Estimates from a network trained on simulations for materials that may not exist:

Compound & Space group & Case & Theory & Remark & Result \\
\hline
Ti$_2$Bi$_6$TeS$_2$O$_{14}$ & R$\bar{3}$ & Bi self-interstitial & ML-r2SCAN with HSE06 band edges & further charges may be stable & (0/+1) level relative to the valence band maximum 2.01 eV \\
1L MoTe$_2$ contacted by Tl(10$\bar{1}$0) & - & - & ML-r2SCAN+rVV10 & - & unrelaxed interfacial cleavage energy 0.43 J m⁻² \\
a-HfO$_2$ with a Ti$_3$Pd overlayer & - & - & ML-r2SCAN & a learned potential made the glass & work of separation with slabs frozen at the interface geometry 3.66 J m⁻² \\
Sr$_4$CoHfO$_8$ & Cmmm & - & ML-r2SCAN+U & - & shear modulus 71 GPa \\
Rh(001)/Hf-ended SrHfO$_3$(010) (orthorhombic perovskite structure) & - & - & ML-r2SCAN+rVV10 with HSE06 band edges & - & Schottky barrier Φ$_n$ 2.93 eV \\
face-centered cubic palladium & - & dilute-limit Si incorporation & ML-r2SCAN & - & solution energy E$_{sol}$ (elemental solute reference) -1.83 eV \\
BaSrAg6Sn7 & P4/mmm & - & ML-r2SCAN & - & bare plasma frequency ω$_{pl}$ 4.51 eV \\
KAu$_3$Sn$_4$ & P4/mmm & (001)-oriented surface & ML-r2SCAN & - & work function φ 2.19 eV \\
AuZn$_3$ & P6$_3$/mmc & (Au_Zn + Zn_Au) defect complex, charge: 0 & ML-r2SCAN & - & defect formation energy E$_{form}$ of a closely spaced antisite pair 0.27 eV \\
SrLa$_2$HfTe$_2$Se$_3$ & P$\bar{3}$m1 & - & ML-r2SCAN & - & K$_0$ 53 GPa \\
a-Ti$_{0.75}$Sr$_{0.25}$O$_x$ & - & - & ML-r2SCAN with HSE06's shift & a learned potential made the glass; this method failed a lab check & estimated Tauc bandgap E$_g$ 4.25 eV \\
amorphous Hf13Te72Se15 & - & - & ML-r2SCAN+rVV10 & a learned potential made the glass & density 5.96 g cm⁻³ \\
Pb$_2$TeBr$_2$ & C2/m & - & ML-HSEsol & - & static dielectric constant κ 35.5 \\
RbSbCl6 & C2/c & - & ML-r2SCAN+rVV10 & - & m$_h$* 6.4 mₑ \\
a-Sc$_{0.7}$B$_{0.3}$O$_{1.5}$ deposited on GaN & - & - & ML-r2SCAN with hybrid band edges & a learned potential made the glass; this method failed a lab check & barrier height for electrons going from GaN to Sc$_{0.7}$B$_{0.3}$O$_{1.5}$ 2.42 eV \\
a-Se$_{0.67}$Ga$_{0.13}$Ge$_{0.11}$Te$_{0.09}$ & - & - & ML-r2SCAN+D3 & a learned potential made the glass & formation energy -0.22 eV/atom \\
Ge/GaAs0.6875Sb0.3125 on InP(001) & - & - & ML-HSE06 + spin-orbit coupling & this method failed a lab check & barrier height for holes going from Ge to GaAs$_{0.6875}$Sb$_{0.3125}$ 0.35 eV \\
Sr$_4$Ag$_2$SnS$_6$ & C2/c & - & ML-r2SCAN and r2SCAN+rVV10 & - & ε$_{inf}$ 6.10 \\
Sc$_3$Ti$_3$NbV$_2$O$_{17}$ & Cmcm & - & ML-r2SCAN+rVV10, averaged at 300 K & - & direction-averaged hole mass 11.4 mₑ \\
Mg$_2$Ti$_3$O$_8$ & C2/m & - & ML-HSE06 & - & ε$_{inf}$ 4.22 \\
a-Nb$_{0.37}$Ta$_{0.32}$Si$_{0.31}$O$_x$ & - & - & ML-r2SCAN+rVV10 & a learned potential made the glass & Young modulus 69 GPa \\
CuPd(110)/MgB-ended MgB$_2$(10$\bar{1}$4) (aluminium diboride structure) & - & - & ML-r2SCAN+rVV10 & this method failed a lab check & interfacial cleavage energy 3.06 J m⁻² \\
amorphous aluminum silicon lanthanum oxynitride (Al$_{0.5}$Si$_{0.38}$La$_{0.12}$O$_{1.358}$N$_{0.221}$) & - & - & ML-r2SCAN & a learned potential made the glass & estimated E$_g$ including tail states 3.50 eV \\
CrPt$_6$In & P4/mmm & - & ML-r2SCAN & - & bare plasma frequency ω$_{pl}$ 4.22 eV \\
Ti$_3$Ga on ZnO(10$\bar{1}$0) & - & - & ML-r2SCAN with HSE06 band edges & this method failed a lab check & Schottky barrier Φ$_n$ -0.30 eV \\
La$_{0.5}$Bi$_{0.5}$Ga$_{0.25}$Sc$_{0.75}$O$_3$/BaZrO$_3$, strained to SrSn$_{0.5}$Ti$_{0.5}$O$_3$ (001) & - & - & an ML model of a dielectric-dependent hybrid + spin-orbit coupling & this method failed a lab check & barrier height for holes going from La$_{0.5}$Bi$_{0.5}$Ga$_{0.25}$Sc$_{0.75}$O$_3$ to BaZrO$_3$ 1.17 eV \\
W$_3$Se$_2$S$_4$ & P$\bar{3}$m1 & vacancy on the W sublattice & ML-HSE06 & further charges may be stable & (-1/0) level relative to the valence band maximum 0.57 eV \\
In0.3125Ga0.6875As/Al0.5625Ga0.4375As on Al0.125Ga0.875As(110) & - & - & ML-HSE06 + spin-orbit coupling & this method failed a lab check & barrier height for holes going from In$_{0.3125}$Ga$_{0.6875}$As to Al$_{0.5625}$Ga$_{0.4375}$As 0.49 eV \\
La6Sb4TeP2 & Fmmm & - & ML-r2SCAN+rVV10 & - & bare plasma frequency ω$_{pl}$ 1.27 eV \\
La$_3$Co$_3$Ge$_2$ & Cmcm & - & ML-r2SCAN & - & bare plasma frequency ω$_{pl}$ 1.63 eV \\
CuAl$_{8}$PrP$_{4}$ & #225 & - & ML-r2SCAN & - & formation energy -0.46 eV/atom \\
AcFeN2 & P4/nmm & neutral N vacancy, N-rich & ML-r2SCAN & - & E$_f$ 1.59 eV \\